At the ML-r2SCAN+rVV10 level, monoclinic RhSbSe3O [C2/m] shows an isochoric specific heat at 298 K of 0.283 J/(g K).

According to ML-r²SCAN, InPO3 [C2/m] has an isochoric specific heat at 298 K of 0.446 J/(g K).

According to ML-r²SCAN, monoclinic CdSiNP [Cc] has an isochoric specific heat at 298 K of 0.406 J/(g K).

At the ML-r²SCAN level, orthorhombic ZrMnSi [Pnma] shows an isochoric specific heat at 298 K of 0.384 J/(g K).